These calculated values have been blurred a little, so none is exact.

Estimated work of separation for the TiN(110)/CuZn(110) interface (approximate r2SCAN+rVV10): 2.81 J/m².
Approximate r2SCAN meta-GGA predicts the lowest energy found relative to the nearest pair (charge -1, 3.84 Å apart) for the C_O–Nb_Hf center in monoclinic HfO₂ (No. 14) to be about 1.35 eV.
Within approximate HSE06 hybrid DFT, the binding energy (positive if they attract) (between neutral defects) for the Ge_Al–Zn_Al center in α-Al₂O₃ comes to 5.46 eV.
In this work, the segregation energy from the bulk for Ga for Si in plane 4 (site 1, with 4 Si as neighbours) at a contact of amorphous Ti0.50Si0.50 on Si, sample 3 at the approximate HSE06+SOC level is -1.03 eV.
For the migration barrier (along [0 0 1]) of Co hopping between interstitial positions in Si₂N₂O (No. 36, orthorhombic, singly positive, unpaired electrons: 2), approximate r2SCAN meta-GGA yields 0.12 eV.
According to approximate r2SCAN meta-GGA, the upper bound on the migration barrier (in all three dimensions) for Ti hopping between interstitial positions in BeO (No. 186, wurtzite, doubly positive, unpaired electrons: 2) equals 1.80 eV.
Note that the approximate HSE06 hybrid DFT binding energy (positive if they attract) (between neutral defects) for C on O's site next to interstitial H in bixbyite In2O3 (Ia-3) is 1.03 eV.
In the case of the Ti_In–Zn_In center in bixbyite In₂O₃ (No. 206) (remark: the host may rearrange around Ti_In–Zn_In(+2); the host may rearrange around Zn_In(+1)), the binding energy (positive if they attract) (Ti_In(+1) + Zn_In(+1) → Ti_In–Zn_In(+2)) from approximate PBE0 is about 0.2 eV.
Checked the approximate r2SCAN (VASP, unrelaxed) segregation energy from the bulk for the selenium interstitial at site 3 (3 Ti, 1 Ge and 3 Si neighbours) in an amorphous Ti₀.₅₀(Si,Ge)0.50 contact layer on Si₀.₅Ge₀.₅ (sample 10) and got 5.92 eV.
Checked the approximate r2SCAN meta-GGA upper bound on the migration barrier (in all three dimensions) for Sn hopping between interstitial positions in ZnO (net charge +4) (remark: r2SCAN's barrier changed by +0.32 eV from the smaller supercell to the larger, so it may not be converged in the cell's size; In r2SCAN another form that isn't compact lies up to 0.3 eV below the one that the barrier counts from) and got about 1.8 eV.
What does approximate r2SCAN+rVV10 with HSE06 band edges give for the electron barrier of 1L-GeS in contact with TiTe₂ (remark: this method failed a lab check: a barrier's change between two contacts, against spectra)? about 1.54 eV.
The approximate r2SCAN meta-GGA segregation energy (from the interior of In0.5Al0.5P) for Se in place of P at the interface of In0.5Al0.5P on In0.5Ga0.5P(001) (0.78×10¹⁴ per cm²) is about 0.0 eV.
What does approximate HSE06 hybrid DFT give for the binding energy (positive if they attract) (between neutral defects) of the As_Ge–Si_Ge center in Ge? about 0.4 eV.
The transition level above valence band (+4/+3) that approximate PBE0 assigns to the N_O–Sc_Zr center in m-ZrO₂ (remark: N_O–Sc_Zr(+4) may not be converged; the host may rearrange around N_O–Sc_Zr(+3)) is 1.49 eV.
For the Nb_Sn–V_O center in rutile SnO₂, the approximate HSE06 hybrid DFT binding energy (positive if they attract) (Nb_Sn(+1) + v_O(0) → Nb_Sn–v_O(+1)) is about -0.43 eV.
